Approximate values from a learned model for materials that may not exist (not first-principles results)

With ML-r²SCAN, we obtain for intermetallic BaLaCaGa2 [I-4m2, tetragonal] a formation energy of -0.43 eV/atom.

With ML-r²SCAN, we obtain for RhPtP [F-43m] a shear modulus of 48.0 GPa.

With ML-r²SCAN, we obtain for strontium copper fluoride (SrCu2F6) [C2/m, monoclinic] a formation energy of -2.61 eV/atom.

Calculations on β-In0.5Ga1.5O3/β-AlIn0.5Ga0.5O3 on β-AlGaO3(001) with an ML model of a dielectric-dependent hybrid with spin–orbit coupling (remark: this method failed a lab check) yield a hole barrier from the first layer into the second of 0.10 eV.

With ML-r²SCAN, we obtain for K11Pt4(HSO3)4(SO3)4I2Cl7 [P1, triclinic] a predicted band gap of 2.02 eV.

With ML-r2SCAN+rVV10, we obtain for CuZn(110)/rock salt-type BaO(110) (remark: this method failed a lab check) a work of separation of 1.12 J/m².

With an ML model of a learned potential, we obtain for a-SiO2-La2O3 (molar ratio 88.3:11.7) a density of 3.07 g/cm³.

With ML-r2SCAN, quasi-harmonic to first order, we obtain for Nb2GaC [P63/mmc] a mean linear thermal expansion at 300 K by r2SCAN of 6.8 10⁻⁶/K.

Calculations on Sn7SrCaSi12O15(CN2)6N8 [P1, triclinic] with ML-PBE0 yield a static dielectric constant of 9.0.

With ML-HSE, we obtain for magnesium fluoride (MgF2) [P21/c, monoclinic] an electronic permittivity of 1.92.

With ML-r²SCAN, we obtain for intermetallic Mn3NiAg2 [C2/m, monoclinic] a shear modulus of 43.9 GPa.

With ML-r²SCAN, we obtain for the silicon–manganese anti-site defect pair in manganese silicide (MnSi) [P6/mmm, hexagonal] (charge: 0) an energy to exchange two nearby atoms of 2.83 eV.

With ML-r2SCAN+rVV10 with HSE06 band edges, we obtain for 1L PtSe2 on a Cu3Au(111) electrode (remark: this method failed a lab check) an electron barrier of 0.87 eV.

With ML-r2SCAN+rVV10, we obtain for an orthorhombic Y3GaO6(110)/monoclinic TaON(100) stack (remark: this method failed a lab check) a work of separation of 1.49 J/m².

Calculations on the (001) face of intermetallic BaPbSn [Pnma, orthorhombic] with ML-r²SCAN yield a surface energy of 0.39 J/m2.

Calculations on AgAl2O(NiO3)2 [C2] with ML-HSE yield a predicted band gap of 1.15 eV.

With an ML model of the study of adsorption in HSE06+D4 (starting from r2SCAN's structures), we obtain for the (100) surface of K5GeAs3 [Pnma] an adsorption energy of S by HSE06+D4 of -1.29 eV.

Calculations on a neutral chromium-site vacancy (VCr) in intermetallic Cr5Pt3 [P63/mcm, hexagonal] (Cr-rich limit) with ML-r²SCAN yield a formation energy of 1.26 eV.

Calculations on ordered In0.5Ga0.5Sn [I-42d, tetragonal] with ML-r2SCAN+rVV10 yield a bulk modulus of 46.1 GPa.

With ML-r²SCAN, we obtain for K2CN2 [C2/m] a mean lattice thermal conductivity with one isotope of each element at 300 K by the Boltzmann equation in r2SCAN of 2.47 W/(m K).

With ML-r2SCANh, we obtain for Zn16ReGe7N24 [P-1, triclinic] a formation energy of -0.19 eV/atom.

Calculations on 6H-SiC(0001) covered by Nb5Si3 with ML-r2SCAN with HSE06 band edges (remark: this method failed a lab check) yield an electron barrier of 1.03 eV.

With ML-r²SCAN, we obtain for the (112) face of barium calcium oxide (BaCa2O3) [I4/mmm, tetragonal] a surface energy of 0.58 J/m2.

With ML-r2SCAN+rVV10 and HSE06, we obtain for barium zinc tin sulfide (Ba2Zn3Sn3S8) [Cmmm, orthorhombic] a static dielectric constant of 40.3.